Surrogate-model predictions

surrogate HSE predicts that a gallium–tellurium defect pair (Ga_Ge–Te_Ge) in diamond-cubic germanium in Fd-3m, #227 has an association energy for neutral defects (positive means attraction) of 1.58 eV.
ML-HSE gives a carbon–hydrogen defect pair (C_Cu–H_i) in cuprite cuprous oxide (remark: shallow levels aren't counted) an E(+/0) - E_VBM of 0.54 eV.
surrogate HSE gives Ca on Ga's site next to Mg on Ga's site in InGaZnO4 in P2/m (an ordered alloy) an association energy for neutral defects (positive means attraction) of 0.43 eV.
estimated HSE gives a lanthanum–vacancy defect pair (La_Ga–V_Ga) in zinc-blende gallium antimonide in F-43m, #216 (remark: shallow levels aren't counted) an E(−/2−) - E_VBM of 0.39 eV.